Surrogate-model predictions

Formula	Functional	Remark	Work of separation [J/m²]
TiB2(10-11)/GaSb(111)A	estimated r²SCAN+rVV10	this method failed a lab check: work of separation	1.63
Ni3Sn4(100)/In(101)	estimated r²SCAN+rVV10	-	2.1
hexagonal NbN(10-11)/Ba2Nb5O9(001)	estimated r²SCAN+rVV10	-	2.32
CoAl(110)/ZrO2(001) (baddeleyite type) interface	estimated r²SCAN+rVV10	this method failed a lab check: a work of adhesion's change between two substrates	1.58